Machine-learning estimates, not calculations

Q: What does ML-HSE06 give for the Ba_Y-F_i complex in cubic Y2O3 in Ia-3 (remark: shallow levels aren't counted)?
A: The +1/0 level, VBM-referenced is 0.37 eV.

Q: What does surrogate HSE06 give for Pd on Si's site next to Si on C's site in 4H-SiC?
A: The binding energy (attraction positive) for Pd_Si(-1) + Si_C(0) → Pd_Si–Si_C(-1) is 0.77 eV.

Q: What does ML-predicted r2SCAN give for Fe migration by the interstitial mechanism in Al2O3 in C2/m (θ-phase, charge 0)?
A: The energy barrier for diffusion (excluding formation) is 0.19 eV.

Q: What does surrogate HSE06 give for Ta on Hf's site next to Ti on Hf's site in m-HfO2?
A: The complex binding energy for total charge +1 is 0.08 eV.

Q: What does ML-HSE06 give for Se on O's site next to Y on Zr's site in monoclinic ZrO2?
A: The defect-pair binding energy for Se_O(0) + Y_Zr(-1) → Se_O–Y_Zr(-1) is 0.13 eV.

Task: estimate the ML-predicted HSE06 result for the Cu_i defect as a nearest neighbour of substitutional Be on the Si site in α-quartz SiO2 in P3221 (remark: shallow levels aren't counted).
Answer: 0/-1 level relative to the VBM 2.74 eV

Q: What does ML-HSE06 give for substitutional Si on the Ti site with a single Ca atom replacing Ti as its nearest neighbour in anatase TiO2?
A: The energy released by the reaction Ca_Ti(-2) + Si_Ti(0) → Ca_Ti–Si_Ti(-2) is 0.25 eV.

Task: estimate the estimated HSE06 result for Zr on Ga's site next to interstitial C in zinc-blende GaP.
Answer: binding energy of the pair in charge state +2 0.16 eV

Q: What does surrogate HSE06 give for the 1NN complex of B at a site normally held by Al with As on the N sublattice in wurtzite AlN (remark: shallow levels aren't counted)?
A: The transition level above valence band (+3/+2) is 0.61 eV.

Task: estimate the surrogate HSE06 result for a single B atom replacing Si and substitutional Zr on the Si site side by side in β-Si3N4 (remark: shallow levels aren't counted).
Answer: E(0/-1) − E_VBM 0.91 eV

Task: estimate the ML-estimated HSE06 result for a complex of interstitial Co and an extra F atom between lattice sites at nearest-neighbour separation in diamond-cubic Ge.
Answer: stabilization energy of the pair in Co_i(+1) + F_i(-1) → Co_i–F_i(0) 0.52 eV

Q: What does estimated HSE06 give for interstitial Ga diffusion in ZnS in F-43m (zinc-blende, charge +3)?
A: The migration barrier is 1.36 eV.